Approximate values from a learned model for real and hypothetical materials (not first-principles results).

compound; symmetry; system; method; remark; result
glassy 54Ga₂O₃-40Al₂O₃-6La₂O₃ (mol%); -; -; ML-DFT-r2SCAN; a learned potential made the glass; energy of formation per atom -2.69 eV per atom
B₂Bi₄GeO₁₃Si; P1; -; ML-DFT-HSE06; -; εs 23.3
NaMnScF6; P321; -; ML-r²SCAN+U; -; rigidity modulus 24.4 GPa
CaLiS₃Sc; Cmcm; neutral vacancy on the S sublattice (V_S), S-rich conditions; ML-DFT-r2SCAN; -; defect formation enthalpy ΔHf 4.37 eV
zinc silicate; Pnma; V_Zn migration, ion charge: 2, path: the easiest; ML-HSE06 on a learned potential's paths; -; migration barrier 0.81 eV
melt-quenched amorphous Fe₈₂B₉La₅Si₄; -; -; ML-DFT-r2SCAN; a learned potential made the glass; density (d) 7.18 g/cm3
Ge₁₀Mg₃P₁₂Pd₃; C2; -; ML-r²SCAN+rVV10; -; incompressibility 85 GPa
junction between InAlAs (50% In) and InAlAs (81.25% In), strained to InP (110); -; -; ML-HSE06+SOC; this method failed a lab check; valence band lineup (first layer measured from the second layer) -0.29 eV
Ag₂BGaS₄; I4̄; 300 K; ML-DFT-r2SCAN; -; isotopically pure lattice thermal conductivity 0.94 W/m·K
CuIn2PS2; I-4m2; Ge on P's site; ML-r²SCAN with HSE06 band edges; further charges may be stable; transition level ε(0/-) measured from the VBM 0.26 eV
AlFeLa₂ (310) surface; Cm; -; ML-DFT-r2SCAN; -; r2SCAN Ead(H₂O) -0.79 eV
Pnma SrRuO3(010) on P6322 CaTa4O11(11-20); -; -; ML-r²SCAN+rVV10; this method failed a lab check; interfacial work of separation 1.98 J/m²
PdBi2; C2/m; (001) surface; ML-r²SCAN+rVV10; -; surface energy per unit area 0.52 J/m²
LiBaB3S6; Cc; Ba migration by the interstitial mechanism, charge: 2, path: the easiest; ML-r²SCAN+rVV10 on a learned potential's paths; -; migration barrier 0.91 eV
AgPtSbTe₃; Pnma; -; ML-DFT-HSE06; -; estimated bandgap energy 0.00 eV
LiO₂Ti; P6₃/mmc; temperature: 300; ML-DFT-r2SCAN; -; κL (avg., isotopically pure, 300 K, r2SCAN-BTE) 9.8 W/m·K
YSF; P4/nmm; Al on Y's site; ML-r²SCAN with HSE06 band edges; further charges may be stable; transition level ε(0/-) measured from the VBM 2.61 eV
junction between SrTiO₃ and BiScO₃, strained to CaZrO₃ (001); -; -; an ML model of a dielectric-dependent hybrid+SOC; this method failed a lab check; conduction band lineup (second layer measured from the first layer) 0.67 eV
YCu₂ in contact with CdZnTe₂(001); -; -; ML-DFT-r2SCAN; -; energy per unit interface area -0.64 J/m²
junction between AlGaAs (87.5% Al) and InAlP (12.5% In), strained to GaAs (110); -; -; ML-HSE06+SOC; this method failed a lab check; valence band lineup (first layer measured from the second layer) 0.39 eV
Ca₂CuIr (111) surface; Amm2; -; an ML model of the study of adsorption in HSE06+D4 (starting from r²SCAN's structures); -; H₂O adsorption energy (HSE06+D4) -0.85 eV
CInLu₃; P6₃/mmc; -; ML-DFT-r2SCAN; -; room-temperature resistivity 56 μΩ·cm
As₆Ge₅O₂₅; P1̄; neutral vacancy on the O sublattice (V_O), O-rich conditions; ML-DFT-r2SCAN; -; defect formation enthalpy ΔHf 1.93 eV
Im-3m Li(100) on P63/mmc Ru(0001); -; -; ML-r²SCAN+rVV10; this method failed a lab check; interfacial work of separation 2.43 J/m²
GaSe₈; R3̄; -; ML-DFT-r2SCAN; -; incompressibility 17.6 GPa
NaAl4O9; Pc; -; ML-r²SCAN+U; -; rigidity modulus 59 GPa
Rh2AuGe; Fm-3m; (331) surface; ML-DFT-r2SCAN; -; work function Φ 4.87 eV
F₂₂Fe₃Ga₅; P1; -; ML-r²SCAN+rVV10; -; incompressibility 49.6 GPa
LaPd₃(100) on Ge(100); -; -; ML-r²SCAN+rVV10; this method failed a lab check; interfacial work of separation 2.98 J/m²
Fm-3m KBr(100) on C2/c Y2SiO5(10-1); -; -; ML-r²SCAN+rVV10; this method failed a lab check; interfacial work of separation 0.51 J/m²
Ba₂GdO₆Ru; Fm3̄m; -; ML-DFT-r2SCAN; -; conduction-band effective mass 0.71 mₑ
Ni(111)/B-type pentoxide-type Ta₂O₅(110); -; -; ML-r²SCAN+rVV10 with HSE06 band edges; -; n-type barrier height 1.87 eV